| Crystal | Space group | Theory | Result |
|---|---|---|---|
| CoGa2In3Ni2Rh | I-4m2, No. 119 | ML-r2SCAN meta-GGA | bare plasma frequency ωpl 4.1 eV |
| Ag2Zr | P4/nmm, No. 129 | ML-r2SCAN meta-GGA | intraband plasma energy at the r2SCAN level 4.0 eV |
| AlGd2MgRhZn | P-31m, No. 162 | ML-r2SCAN meta-GGA | bare plasma frequency ωpl 2.8 eV |
| Bi2PdRh2Si4Y3 | Cmcm, No. 63 | ML-r2SCAN meta-GGA | bare plasma frequency ωpl 3.5 eV |
| C6Ti5W | C2/m, No. 12 | ML-r2SCAN meta-GGA | bare plasma frequency ωpl 4.8 eV |
| Ba3Mg4Zn4 | Immm, No. 71 | ML-r2SCAN meta-GGA | bare plasma frequency ωpl 3.4 eV |
| Ba3Ru2O7 | I4/mmm | ML-r2SCAN meta-GGA | bare plasma frequency ωpl 2.8 eV |
| NiCuSn2 | P-3m1 | ML-r2SCAN meta-GGA | bare plasma frequency ωpl 7.0 eV |
| Ga3Ir2Mn2P3Th5 | Cmmm, No. 65 | ML-r2SCAN meta-GGA | bare plasma frequency ωpl 1.9 eV |
| AgLa6Rh2 | P-31m, No. 162 | ML-r2SCAN meta-GGA | bare plasma frequency ωpl 2.5 eV |
| Au4HoRu | F-43m, No. 216 | ML-r2SCAN meta-GGA | bare plasma frequency ωpl 2.8 eV |
| SrLa3Y3Zr8Se12N3 | C2/m | ML-r2SCAN meta-GGA | bare plasma frequency ωpl 2.1 eV |
| Li6NiZn | F-43m, No. 216 | ML-r2SCAN meta-GGA | bare plasma frequency ωpl 5.4 eV |
| Sm2Te5 | Cmcm, No. 63 | ML-r2SCAN+rVV10 | bare plasma frequency ωpl 5.6 eV |
| Cu5Ga4In4NiRh4 | R-3, No. 148 | ML-r2SCAN meta-GGA | bare plasma frequency ωpl 4.8 eV |
| Ni9Si2Sr3 | C2/m, No. 12 | ML-r2SCAN meta-GGA | bare plasma frequency ωpl 2.6 eV |
| AlB4GaSi5Ta | R-3m, No. 166 | ML-r2SCAN meta-GGA | bare plasma frequency ωpl 3.6 eV |
| GaN3Y4 | P6_3/mmc, No. 194 | ML-r2SCAN meta-GGA | bare plasma frequency ωpl 3.5 eV |
| TiTaRh2 | P4/mmm | ML-r2SCAN meta-GGA | bare plasma frequency ωpl 5.5 eV |
| Ba2InO6Sn | Fm-3m, No. 225 | ML-r2SCAN meta-GGA | bare plasma frequency ωpl 1.8 eV |
| CrILa2Sc | P6_3/mmc, No. 194 | ML-r2SCAN+rVV10 | bare plasma frequency ωpl 2.0 eV |
| Cu6Sb5Sr2 | I4/mmm, No. 139 | ML-r2SCAN meta-GGA | bare plasma frequency ωpl 3.4 eV |
| Ag4AlLa2Si3Y6 | R-3, No. 148 | ML-r2SCAN meta-GGA | bare plasma frequency ωpl 1.7 eV |
| SSeTaV | P6_3/m, No. 176 | ML-r2SCAN meta-GGA | bare plasma frequency ωpl 1.3 eV |
| GaLa4Mg | C2/m, No. 12 | ML-r2SCAN meta-GGA | bare plasma frequency ωpl 2.8 eV |
| Ca2LaTe2 | C2/m, No. 12 | ML-r2SCAN+rVV10 | bare plasma frequency ωpl 1.7 eV |
| Ga3Ge2La3Ni | P-62m, No. 189 | ML-r2SCAN meta-GGA | bare plasma frequency ωpl 2.8 eV |
| InRh4Y | F-43m, No. 216 | ML-r2SCAN meta-GGA | bare plasma frequency ωpl 4.0 eV |
| TaRh5Mg4 | P4/mmm | ML-r2SCAN meta-GGA | bare plasma frequency ωpl 4.4 eV |
| Ag6Ba2MgSc | C2/m, No. 12 | ML-r2SCAN meta-GGA | bare plasma frequency ωpl 2.9 eV |
| AgCu4 | Pmmn, No. 59 | ML-r2SCAN meta-GGA | bare plasma frequency ωpl 8.4 eV |
| LaSi | Pnma | ML-r2SCAN meta-GGA | bare plasma frequency ωpl 2.8 eV |